Machine-learning estimates, not calculations

Q: What does ML-estimated r²SCAN+rVV10 give for a Ta (110)/BeO<sub>2</sub>H<sub>2</sub> (001) junction (remark: this method failed a lab check: work of separation)?
A: The ideal work of separation is 0.8 J m⁻².

Task: estimate the ML-estimated r²SCAN+rVV10 result for a Pd (111)/NbB (010) stack (remark: this method has passed no lab check, and failed one on pairs that react).
Answer: ideal work of separation 4.9 J m⁻²

Task: estimate the ML-estimated r²SCAN+rVV10 result for a Sr<sub>2</sub>NI (11-20)/KSnAs (10-10) junction.
Answer: ideal work of separation 0.7 J m⁻²

Q: What does ML-estimated r²SCAN+rVV10 give for F-43m InAs(100) on Fm-3m MgO(100)?
A: The ideal work of separation is 0.6 J m⁻².

Task: estimate the ML-estimated r²SCAN+rVV10 result for an Al (111)/rutile-type TiO<sub>2</sub> (101) stack (remark: this method failed a lab check: a work of adhesion's change between two substrates).
Answer: ideal work of separation 1.3 J m⁻²

Q: What does ML-estimated r²SCAN+rVV10 give for P6/mmm MgB2(10-10) on P6/mmm TiB2(0001)?
A: The ideal work of separation is 6.4 J m⁻².

Q: What does ML-estimated r²SCAN+rVV10 give for P4/mmm TiAl(110) on Fd-3m CoCr2O4(100) (remark: this method failed a lab check: work of separation)?
A: The ideal work of separation is 3.6 J m⁻².

Task: estimate the ML-estimated r²SCAN+rVV10 result for a TiRe (110)/Ta<sub>4</sub>AlC<sub>3</sub> (0001) junction.
Answer: ideal work of separation 5.6 J m⁻²

Task: estimate the ML-estimated r²SCAN+rVV10 result for an AgMg (110)/C54-type TiSi<sub>2</sub> (111) stack (remark: this method has passed no lab check, and failed one on pairs that react).
Answer: ideal work of separation 1.6 J m⁻²

Task: estimate the ML-estimated r²SCAN+rVV10 result for a TiRu (100)/LaN (100) junction (remark: this method failed a lab check: work of separation).
Answer: ideal work of separation 2.3 J m⁻²

Q: What does ML-estimated r²SCAN+rVV10 give for a CoAl (110)/ε-TaN-type TaN (10−11) stack (remark: this method has passed no lab check, and failed one on pairs that react)?
A: The ideal work of separation is 3.2 J m⁻².

Task: estimate the ML-estimated r²SCAN+rVV10 result for a Ti<sub>5</sub>Si<sub>3</sub> (10-10)/Bi<sub>2</sub>Ru<sub>2</sub>O<sub>7</sub> (110) junction.
Answer: ideal work of separation 5.3 J m⁻²

Q: What does ML-estimated r²SCAN+rVV10 give for a hexagonal Si<sub>3</sub>N<sub>4</sub> (10-10)/cubic PbTiO<sub>3</sub> (100) junction?
A: The ideal work of separation is 2.4 J m⁻².

Task: estimate the ML-estimated r²SCAN+rVV10 result for a ZrSiSe (001)/ZnGa<sub>2</sub>O<sub>4</sub> (100) junction (remark: this method failed a lab check: work of separation).
Answer: ideal work of separation 1 J m⁻²

Task: estimate the ML-estimated r²SCAN+rVV10 result for a rhombohedral MoS<sub>2</sub> (0001)/La<sub>2</sub>Pd<sub>2</sub>O<sub>5</sub> (110) junction.
Answer: ideal work of separation 0.6 J m⁻²

Task: estimate the ML-estimated r²SCAN+rVV10 result for Fm-3m Pt(110) on P63/mmc RhTe(10-11).
Answer: ideal work of separation 3 J m⁻²

Q: What does ML-estimated r²SCAN+rVV10 give for an AlSb (110)/MgH<sub>2</sub> (110) junction?
A: The ideal work of separation is 0.9 J m⁻².

Q: What does ML-estimated r²SCAN+rVV10 give for a Ga (010)/MgO (110) stack (remark: this method failed a lab check: a work of adhesion's change between two substrates)?
A: The ideal work of separation is 1.3 J m⁻².

Q: What does ML-estimated r²SCAN+rVV10 give for a HoRh (111)/AuSn (10-11) junction?
A: The ideal work of separation is 2.9 J m⁻².

Task: estimate the ML-estimated r²SCAN+rVV10 result for Fm-3m Au(110) on Fddd Ag2SO4(011) (remark: this method failed a lab check: work of separation).
Answer: ideal work of separation 1.2 J m⁻²

Task: estimate the ML-estimated r²SCAN+rVV10 result for a Na<sub>2</sub>S (110)/NiF<sub>2</sub> (110) junction.
Answer: ideal work of separation 1.1 J m⁻²

Task: estimate the ML-estimated r²SCAN+rVV10 result for a NiB (111)/Mo<sub>2</sub>GaC (0001) junction.
Answer: ideal work of separation 4.9 J m⁻²

Q: What does ML-estimated r²SCAN+rVV10 give for an Au (111)/TiO2-ended BaTiO<sub>3</sub> (001) stack (remark: this method failed a lab check: a work of adhesion's change between two substrates)?
A: The ideal work of separation is 0.9 J m⁻².

Task: estimate the ML-estimated r²SCAN+rVV10 result for P63/mcm Hf5Ge3(10-10) on F-43m CdTe(110) (remark: this method failed a lab check: work of separation).
Answer: ideal work of separation 1.8 J m⁻²

Q: What does ML-estimated r²SCAN+rVV10 give for a Pt<sub>3</sub>Si (110)/BaCO<sub>3</sub> (001) junction (remark: this method failed a lab check: work of separation)?
A: The ideal work of separation is 0.5 J m⁻².

Task: estimate the ML-estimated r²SCAN+rVV10 result for a bcc W (110)/CdSnAs<sub>2</sub> (101) junction (remark: this method failed a lab check: work of separation).
Answer: ideal work of separation 2.4 J m⁻²

Task: estimate the ML-estimated r²SCAN+rVV10 result for an Y<sub>5</sub>Ge<sub>3</sub> (10-10)/KCl (110) junction (remark: this method failed a lab check: work of separation).
Answer: ideal work of separation 0.7 J m⁻²

Q: What does ML-estimated r²SCAN+rVV10 give for a bcc W (110)/Na<sub>3</sub>AgO<sub>2</sub> (011) junction (remark: this method failed a lab check: work of separation)?
A: The ideal work of separation is 1.6 J m⁻².

Task: estimate the ML-estimated r²SCAN+rVV10 result for a Ta<sub>2</sub>C (10-10)/Cu<sub>15</sub>Si<sub>4</sub> (100) junction.
Answer: ideal work of separation 4.6 J m⁻²

Task: estimate the ML-estimated r²SCAN+rVV10 result for P42/mnm SnO2(110) on Fm-3m NaBr(100).
Answer: ideal work of separation 0.6 J m⁻²

Q: What does ML-estimated r²SCAN+rVV10 give for Co₂AlSi₂(112̄0) on a thallium hexachloroplatinate (100) substrate (remark: this method failed a lab check: work of separation)?
A: The ideal work of separation is 0.5 J m⁻².

Task: estimate the ML-estimated r²SCAN+rVV10 result for Sb(0001) on N-ended MoN(11−20) (δ-MoN structure) (remark: this method has passed no lab check, and failed one on pairs that react).
Answer: ideal work of separation 0.4 J m⁻²